Estimated by a model fitted to DFT

[ML-estimated HSE06] monoclinic HfO₂, (P_O–Fᵢ) defect complex: binding energy E_b for P_O••• + Fᵢ′ → (P_O-Fᵢ)•• (energy cost of separating the pair) = 2.35 eV